Crystal; Space group; Functional; α at 589 nm (direct transitions only) [per μm]
Br₃TlZn; Pnma, No. 62; ML-r2SCAN+U+rVV10 shifted to the HSE06 gap; 0.0
Ac₂CaO₄; C2/m, No. 12; ML-r2SCAN shifted to the HSE06 gap; 0.0
Br₁₆Ca₆EuRb₂; R3̄m, No. 166; ML-r2SCAN+rVV10 shifted to the HSE06 gap; 0.0
NbSePoBr2; P-1; ML-r2SCAN+rVV10 shifted to the HSE06 gap; 7.6
Ag₂Al₆Au₃CuTe₁₂; C2/m, No. 12; ML-r2SCAN+rVV10 shifted to the HSE06 gap; 4.6
CaO₁₀S₆Sb₁₀; P2₁, No. 4; ML-r2SCAN shifted to the HSE06 gap; 0.0
NaGa3Te5; P213; ML-r2SCAN+rVV10 shifted to the HSE06 gap; 1.9
Li₃N₂Ni; P3₂, No. 145; ML-r2SCAN shifted to the HSE06 gap; 12.4
GeSSe; P31m, No. 157; ML-r2SCAN shifted to the HSE06 gap; 6.5
Bi₇O₂₄ScTi₆; P1, No. 1; ML-r2SCAN shifted to the HSE06 gap+SOC; 0.0
Ag₃Se₂TaTe₂; Cmm2, No. 35; ML-r2SCAN shifted to the HSE06 gap; 0.0
LaO₄SrV; I4mm, No. 107; ML-r2SCAN+U shifted to the HSE06 gap; 0.0
HfO₇PbTi₂; C2, No. 5; ML-r2SCAN shifted to the HSE06 gap; 0.0
FrBaSbS4; P21/m; ML-r2SCAN+rVV10 shifted to the HSE06 gap; 0.0
CuAgAs₄H₁₆C₂₀Cl₈; P1̄, No. 2; ML-r2SCAN+rVV10 shifted to the HSE06 gap; 0.0
C12H9SrN3O4; P-1; ML-r2SCAN+rVV10 shifted to the HSE06 gap; 0.0
Ca₂LiOSb; R3, No. 146; ML-r2SCAN+rVV10 shifted to the HSE06 gap; 2.2
LaNbO₆Ti; P1̄, No. 2; ML-r2SCAN shifted to the HSE06 gap; 0.0
AcCsS₄Si; P2₁/m, No. 11; ML-r2SCAN+rVV10 shifted to the HSE06 gap; 0.0
C₇H₅BrN₂S; P1̄, No. 2; ML-r2SCAN+rVV10 shifted to the HSE06 gap; 0.0
Br₆CaCdTl₂; P2₁, No. 4; ML-r2SCAN+U+rVV10 shifted to the HSE06 gap; 0.0
La2FeVO6; P21/c; ML-r2SCAN+U shifted to the HSE06 gap; 1.5
FeP₂S₆Sb; P1̄, No. 2; ML-r2SCAN+rVV10 shifted to the HSE06 gap; 0.8
F₈H₂InRu; P1̄, No. 2; ML-r2SCAN+rVV10 shifted to the HSE06 gap; 0.0